Crystal	Space group	Theory	Surface energy σ [J/m^2]
(3 2 1)-oriented cubic Hf4TlGe12 surface	Im-3	ML-r2SCAN meta-GGA	1.0
(1 1 0)-oriented tetragonal CaZrPt2 surface	P4/mmm	ML-r2SCAN meta-GGA	1.1